Estimates for ideal, clean interfaces

We ran estimated r2SCAN+rVV10 on MgPdF6(0001) covered by titanium digermanide (010) (remark: this method failed a lab check: work of separation) and found that its work of separation is 3.15 J/m².
We ran estimated r2SCAN+rVV10 on Ti3InN(100) covered by PtSb(10-11) and found that its work of separation is 3.5 J/m².
We ran estimated r2SCAN+rVV10 on platinum digermanide (101) covered by Ti4O5(100) and found that its work of separation is 2.32 J/m².
We ran estimated r2SCAN+rVV10 on lithium hydride (100) covered by chrome carbide (001) (remark: this method failed a lab check: work of separation) and found that its work of separation is 1.98 J/m².
We ran estimated r2SCAN+rVV10 on Fm-3m HfN(100) on P63/mmc Zr(0001) and found that its work of separation is 3.11 J/m².
When AuSn(0001) covered by Pd3Te2(021) is calculated with estimated r2SCAN+rVV10, the work of separation is 1.83 J/m².
When dinickel germanide (001) covered by nickel monosilicide (111) is calculated with estimated r2SCAN+rVV10, the work of separation is 4.55 J/m².
We ran estimated r2SCAN+rVV10 on P-62m Pd2Ge(10-10) on P3221 SiO2(10-11) (remark: this method failed a lab check: work of separation) and found that its work of separation is 1.78 J/m².